Predictions of a model fitted to DFT for real and hypothetical materials

1. amorphous germanium-antimony-selenium-sulfur (23 at.% Ge, 26 at.% Sb, 9 at.% Se and 42 at.% S): ML-r2SCAN with HSE06's shift (remark: a learned potential made the glass; this method failed a lab check) predicted Tauc gap 1.1 eV
2. pabstite (BaO9Si3Sn), Y substituting for Ba, in the growth that favours it most: ML-r2SCAN with HSE06 band edges (remark: further charges may be stable) formation energy with Fermi level in mid gap 1.2 eV
3. CuZn(110)/N-terminated Ta2N(11−21) interface: ML-r2SCAN+rVV10 (remark: this method failed a lab check) work of separation 2.0 J/m²
4. LaPd2ScTa2 [P-3m1]: ML-r2SCAN shear modulus 37 GPa